Estimated by a model fitted to DFT

{"compound": "zinc-blende GaP", "space_group": "No. 216", "system": "vacancy-assisted diffusion of substitutional As on P sites, charge state +1", "method": "surrogate r2SCAN meta-GGA", "migration barrier [eV]": 2.76}
{"compound": "bixbyite O3Sc2", "space_group": "No. 206", "system": "vacancy-assisted diffusion of substitutional Mn on Sc sites, charge state +1", "method": "surrogate r2SCAN meta-GGA", "migration barrier [eV]": 2.95}